ML-r2SCAN+U predicts that NiAs2O7 in R-3 has a gap slope with pressure of 28 meV/GPa. ML-r2SCAN gives Li2Cu2YSe4 in C2/m a highest plasma frequency of 2.71 eV.